# Neural-network predictions for real and hypothetical materials

| Crystal | Space group | Theory | Formation energy [eV/atom] |
|---|---|---|---|
| TiGa₂V₂Bi₇ | R3m, No. 160 | ML-r²SCAN+D4 | -0.01 |